Crystal, Space group, Theory, Remark, Result
Fddd RuAl2(101) on I4/mmm Bi2O2Se(101), -, ML-r²SCAN+rVV10, -, shortest distance across 1.8 Å
HgCd2Se3, Cc, ML-r²SCAN+rVV10 and r²SCAN, -, highest polar longitudinal frequency 199 cm-1
Ti10VNi4MoC4, No. 38, ML-r2SCAN meta-GGA, -, elastic constant (C44) 70 GPa
AlSb(001) contacted by TaPt3, -, ML-r²SCAN with HSE06 band edges, this method failed a lab check, hole barrier 0.5 eV
Hg2Cu7Al12, No. 147, ML-r2SCAN meta-GGA, -, resistivity times mean free path 15 ×10⁻¹⁶ Ω m²
Ba3Ca3In4Sn6, C2/c, ML-r2SCAN meta-GGA, -, reflectance (450 nm) 55 %
Ra3SrPt4, No. 194, ML-r2SCAN meta-GGA, -, Debye temperature 144 K
Tc5Ti(TaO4)6, No. 1, ML-r²SCAN+U, -, Poisson ratio 0.30
Mn2Al2Cu3Pd3Rh2, No. 99, ML-r2SCAN meta-GGA, -, elastic constant (C66) 76 GPa
K3Cu3As2, No. 166, ML-r²SCAN+rVV10 shifted to the HSE06 gap, -, birefringence at long wavelengths 0.17
MgTi6CuSi2As8, No. 156, ML-r2SCAN meta-GGA, -, interband ε2 (1.5 eV) 20
Li2BiSbSe4, No. 166, ML-r²SCAN+rVV10, -, distance to the next valence band 0.94 eV
film of tetragonal ZrSiSe(001) on orthorhombic InI(111), -, ML-r²SCAN+rVV10 with HSE06 band edges, this method failed a lab check, hole barrier 0.1 eV
Sr2As7Br, No. 198, ML-r2SCAN meta-GGA, -, size of hydrostatic d 0.0 pC/N
BiZn2Se4, No. 126, ML-r²SCAN+rVV10, -, vibrational free energy (100 K) 16 meV/atom
K2NaScI3Cl3, No. 148, ML-r²SCAN+rVV10 shifted to the HSE06 gap, -, Abbe number 19